| compound | space group | functional | remark | predicted least direct gap slope with log volume [eV] |
|---|---|---|---|---|
| platinum titanium chloride PtTiCl$_6$ | No. 98 | ML-r²SCAN+U+rVV10 | - | 0.79 |
| europium yttrium molybdenum oxide EuYMoO$_6$ | No. 15 | ML-r²SCAN | - | -1.52 |
| C1 Ca1 F1 | No. 1 | ML-r²SCAN | - | 2.95 |
| LiGa3O8 | C2/m | ML-r²SCAN+U | - | -3.81 |
| zirconium platinum oxide Zr$_3$PtO$_8$ | No. 121 | ML-r²SCAN | - | -2.51 |
| CuMg2BiO6 | Cmmm | ML-r²SCAN | - | -0.98 |
| Mg1 O8 P2 Sn1 | No. 15 | ML-r²SCAN | - | -3.60 |
| Ga2 S2 Se2 Sr1 | No. 70 | ML-r²SCAN+rVV10 | - | 0.28 |
| sodium nickel manganese oxide Na$_2$NiMn$_3$O$_8$ | No. 212 | ML-r²SCAN+U | - | -1.75 |
| At1 Nd3 O8 Si2 | No. 62 | ML-r²SCAN | 4f levels left out | -2.56 |
| Ba4 Mo1 Ni2 O12 Se1 | No. 225 | ML-r²SCAN+U | - | -0.47 |
| Ag1 Br2 O6 Rb1 | No. 14 | ML-r²SCAN | - | 0.59 |
| Ca4 N2 S2 Zn1 | No. 12 | ML-r²SCAN | - | 0.71 |
| calcium pentahydridoaluminate | No. 33 | ML-r²SCAN | - | 0.22 |
| SrEr2O4 | Pnma | ML-r²SCAN | 4f levels left out | 0.47 |
| LuWN3 | P1 | ML-r²SCAN | - | 1.69 |